Rough figures, taken from calculations and perturbed at random

approximate HSE06 gives an In–Te defect pair (InSi–TeSi) in Si a binding energy E_b (isolated defects minus complex) for In(Si)[-] + Te(Si)[+] ⇌ (In(Si)-Te(Si))[0] of 1.06 eV. approximate HSE06 predicts that Si on Ga's site next to Sn on Ga's site in beta-Ga2O3 (C2/m) has a binding energy E_b (isolated defects minus complex) for Si(Ga)[+] + Sn(Ga)[+] ⇌ (Si(Ga)-Sn(Ga))[2+] of -0.5 eV.